A fitted model's guesses for known or invented materials.

ML-DFT-r2SCAN gives Ba4Al6O12S [I-43m, No. 217] a band strength A of the most intense IR absorption of 6933 km/mol.
ML-DFT-r2SCAN gives BaAg2SiSe2S2 [C2, No. 5] a band strength A of the most intense IR absorption of 504 km/mol.
ML-r2SCAN+rVV10 and r2SCAN predicts that CH3Cl3Se [P21/c, No. 14] has a band strength A of the most intense IR absorption of 199 km/mol.
ML-DFT-r2SCAN predicts that Ca5As2OS [Imma, No. 74] has a band strength A of the most intense IR absorption of 866 km/mol.
ML-r2SCAN+rVV10 and r2SCAN gives MgCuF4 [P-1, No. 2] a band strength A of the most intense IR absorption of 310 km/mol.
ML-r2SCAN+rVV10 and r2SCAN gives AgInSeO [Cc, No. 9] a band strength A of the most intense IR absorption of 408 km/mol.
ML-r2SCAN+U and HSE06 predicts that CaNi4O8 [R-3m, No. 166] has a band strength A of the most intense IR absorption of 3563 km/mol.
ML-r2SCAN+rVV10 and r2SCAN gives MgSc2Te2Se2 [C2, No. 5] a band strength A of the most intense IR absorption of 824 km/mol.